Machine-learning estimates, not calculations

NiB(111)/W<sub>2</sub>C(111)
functional: ML-predicted r2SCAN+rVV10
work of separation per unit area: 4.11 J/m²

Pnma Ni2Ge(101) on Pnma TiB(101)
functional: ML-predicted r2SCAN+rVV10
work of separation per unit area: 4.27 J/m²

CoSn(10-10)/SrSn(111)
functional: ML-predicted r2SCAN+rVV10
work of separation per unit area: 1.64 J/m²

Fe(110)/Pd<sub>3</sub>Sn(110)
functional: ML-predicted r2SCAN+rVV10
work of separation per unit area: 3.72 J/m²

Nb<sub>21</sub>S<sub>8</sub>(110)/Ag(110)
functional: ML-predicted r2SCAN+rVV10
work of separation per unit area: 2.91 J/m²

Fd-3m Lu2Ti2O7(100) on Fm-3m YN(100)
functional: ML-predicted r2SCAN+rVV10
work of separation per unit area: 1.12 J/m²

Fm-3m LaMg3(110) on Im-3m Nb(110)
functional: ML-predicted r2SCAN+rVV10
work of separation per unit area: 2.55 J/m²

TiGa<sub>3</sub>(112)/PbBrF(001)
functional: ML-predicted r2SCAN+rVV10
remark: this method failed a lab check: work of separation
work of separation per unit area: 0.34 J/m²

Sr<sub>2</sub>ZnN<sub>2</sub>(001)/Rb<sub>2</sub>HgO<sub>2</sub>(101)
functional: ML-predicted r2SCAN+rVV10
work of separation per unit area: 0.62 J/m²

Ta<sub>2</sub>GaC(0001)/Si(100)
functional: ML-predicted r2SCAN+rVV10
remark: this method failed a lab check: work of separation
work of separation per unit area: 3.89 J/m²

RuAl(110)/RbAgO(110)
functional: ML-predicted r2SCAN+rVV10
remark: this method failed a lab check: work of separation
work of separation per unit area: 0.77 J/m²

SrTiO<sub>3</sub>(100)/CuBSe<sub>2</sub>(101)
functional: ML-predicted r2SCAN+rVV10
work of separation per unit area: 0.72 J/m²

I4/mmm BaO2(110) on F-43m AlSb(111)B
functional: ML-predicted r2SCAN+rVV10
work of separation per unit area: 1.29 J/m²

TiRu(110)/AgGaS<sub>2</sub>(101)
functional: ML-predicted r2SCAN+rVV10
remark: this method failed a lab check: work of separation
work of separation per unit area: 2.51 J/m²

YbIn(100)/InSb(110)
functional: ML-predicted r2SCAN+rVV10
remark: this method failed a lab check: work of separation
work of separation per unit area: 1.56 J/m²

NbB(001)/Y<sub>5</sub>Ge<sub>3</sub>(10-10)
functional: ML-predicted r2SCAN+rVV10
work of separation per unit area: 3.27 J/m²

Sr(10-11)/Be(10-11)
functional: ML-predicted r2SCAN+rVV10
work of separation per unit area: 1.8 J/m²

Na(110)/RbLuO<sub>2</sub>(0001)
functional: ML-predicted r2SCAN+rVV10
remark: this method failed a lab check: work of separation
work of separation per unit area: 0.14 J/m²

P21/m HfSe3(001) on Cmcm DyCl3(021)
functional: ML-predicted r2SCAN+rVV10
work of separation per unit area: 0.14 J/m²

PdGa(100)/BAsO<sub>4</sub>(100)
functional: ML-predicted r2SCAN+rVV10
remark: this method failed a lab check: work of separation
work of separation per unit area: 0.53 J/m²

C2/m As2Te3(100) on P21/c Ba2TiO4(10-1)
functional: ML-predicted r2SCAN+rVV10
work of separation per unit area: 0.44 J/m²

Nb<sub>2</sub>C(100)/FeRh(100)
functional: ML-predicted r2SCAN+rVV10
work of separation per unit area: 4.15 J/m²

Nb(110) on BaO-terminated BaZrO<sub>3</sub>(001) (cubic perovskite type)
functional: ML-predicted r2SCAN+rVV10
remark: this method failed a lab check: a work of adhesion's change between two substrates
interface separation energy: 1.05 J/m²

cubic ZrO<sub>2</sub>(110)/BiO<sub>2</sub>(100)
functional: ML-predicted r2SCAN+rVV10
work of separation per unit area: 1.29 J/m²

Pd<sub>4</sub>Se(100)/MgB<sub>2</sub>(10-10)
functional: ML-predicted r2SCAN+rVV10
work of separation per unit area: 4.35 J/m²

V<sub>3</sub>Sn(100)/Sr<sub>2</sub>Ge(100)
functional: ML-predicted r2SCAN+rVV10
remark: this method failed a lab check: work of separation
work of separation per unit area: 1.68 J/m²

Ti(0001)/LaZn(110)
functional: ML-predicted r2SCAN+rVV10
work of separation per unit area: 2.8 J/m²

Ca<sub>2</sub>Si(100)/Cr<sub>2</sub>O<sub>3</sub>(0001)
functional: ML-predicted r2SCAN+rVV10
work of separation per unit area: 2.94 J/m²

Nb<sub>2</sub>Se(001)/A15 W(110)
functional: ML-predicted r2SCAN+rVV10
work of separation per unit area: 2.97 J/m²

BaBiO<sub>3</sub>(010)/SiC(110) (F-43m)
functional: ML-predicted r2SCAN+rVV10
work of separation per unit area: 2.66 J/m²

PtTe(0001)/ZrGe(001)
functional: ML-predicted r2SCAN+rVV10
work of separation per unit area: 1.4 J/m²

I4/mmm MoSi2(001) on Pmc21 ScAlN2(010) [wurtzite (10-10)]
functional: ML-predicted r2SCAN+rVV10
remark: this method failed a lab check: work of separation
work of separation per unit area: 2.47 J/m²